Ag2SSnTe3Zn [Cm] was studied in ML-r²SCAN+rVV10, where its elastic constant (C13) equals 42 GPa.
CoO5Ti2 [P-1] was studied in ML-r²SCAN+U, where its elastic constant (C13) equals 123 GPa.
Within ML-r2SCAN, BaRhZnGe2 [P4/nmm] is found to have an elastic constant (C13) of 58 GPa.
Al4Ni2Ti [P21/m] was studied in ML-r2SCAN, where its elastic constant (C13) equals 82 GPa.
Cu7Ga2Sr3Ti4Y3 [C2/m] was studied in ML-r2SCAN, where its elastic constant (C13) equals 42 GPa.
Within ML-r2SCAN, AlHoRh [P-62m] is found to have an elastic constant (C13) of 104 GPa.
InSiTl2 [P21/m] was studied in ML-r2SCAN, where its elastic constant (C13) equals 27 GPa.
O3Ru [R-3c] was studied in ML-r2SCAN, where its elastic constant (C13) equals 72 GPa.
Within ML-r²SCAN+rVV10, Sn2SeS3 [Pm] is found to have an elastic constant (C13) of 21 GPa.
Within ML-r2SCAN, As2RuSr5 [Pbam] is found to have an elastic constant (C13) of 23 GPa.
GeIn2Li2Se6 [Cc] was studied in ML-r²SCAN+rVV10, where its elastic constant (C13) equals 16 GPa.
Within ML-r2SCAN, Ac2Pr3Gd5O15 [P21] is found to have an elastic constant (C13) of 94 GPa.
Within ML-r2SCAN, Sc2Sn3Sr [P4/mmm] is found to have an elastic constant (C13) of 39 GPa.
Al3Mg2Pd [P63/mmc] was studied in ML-r2SCAN, where its elastic constant (C13) equals 55 GPa.
Cd6NiV [P4/mmm] was studied in ML-r2SCAN, where its elastic constant (C13) equals 69 GPa.
Within ML-r2SCAN, AlGa8Zn2 [C2/m] is found to have an elastic constant (C13) of 44 GPa.